# Machine-learning estimates for materials that may not exist

ML-r²SCAN run on BaCa7Sn2HgO21 in C2, #5 finished: static relative permittivity = 11.7
ML-r2SCAN and r2SCAN+rVV10 run on ordered Na0.5Li0.5SbSe2 in R-3m, #166 finished: static relative permittivity = 107
ML-r2SCAN and r2SCAN+rVV10 run on MgNi4S5 in P63/mmc, #194 finished: static relative permittivity = 15.7
ML-HSEsol run on Si7S4 in I-42m, #121 finished: static relative permittivity = 8.9
ML-r2SCAN, with PBEsol+U's ε∞ run on Li12VSb3S16 in P31, #144 finished: static relative permittivity = 7.8
ML-r²SCAN run on SrMg2N2 in P-3m1, #164 finished: static relative permittivity = 15.9
ML-r2SCAN+U and HSE06 run on SbBrF2 in Pca21, #29 finished: static relative permittivity = 13.6
ML-r²SCAN run on NaFe3O4(OH)2 in C2, #5 finished: static relative permittivity = 15.7
ML-r²SCAN run on Rh2(TeO3)3 in Pnma, #62 finished: static relative permittivity = 13.8
ML-r²SCAN run on Sm2Cu2AsRhO8 in I41md, #109 finished: static relative permittivity = 18.3
ML-r2SCAN and HSE06 run on CaScAsF2 in P3m1, #156 finished: static relative permittivity = 19.0
ML-r2SCANh run on ZnY2SnN4 in Pnn2 finished: static relative permittivity = 15.7